According to ML-r2SCAN+rVV10, Ba2PCl(01-12) deposited on GdTaO4(010) (remark: this method failed a lab check) has a work of separation of 0.5 J/m².
According to ML-r2SCAN+rVV10, TiO2(112) [I4_1/amd] deposited on HoS(100) (remark: this method failed a lab check) has a work of separation of 1.9 J/m².
At the ML-r2SCAN+rVV10 level, Co2AlSi2(11-20) deposited on ZnSe(110) (remark: this method failed a lab check) shows a work of separation of 1.1 J/m².
According to ML-r2SCAN+rVV10, SrCaSn(100) deposited on Ti2O(0001) (remark: this method failed a lab check) has a work of separation of 1.7 J/m².
At the ML-r2SCAN+rVV10 level, KTaO3(100) deposited on monoclinic BiVO4(010) (remark: this method failed a lab check) shows a work of separation of 0.7 J/m².
According to ML-r2SCAN+rVV10, Na(100) deposited on ZrSi2(021) (remark: this method failed a lab check) has a work of separation of 1.2 J/m².
At the ML-r2SCAN+rVV10 level, CaO2(001) deposited on Fe2As(100) [Fm-3m] (remark: this method failed a lab check) shows a work of separation of 4.0 J/m².
At the ML-r2SCAN+rVV10 level, Cmcm TaB(010) on P42/mmc PtS(101) (remark: this method failed a lab check) shows a work of separation of 3.9 J/m².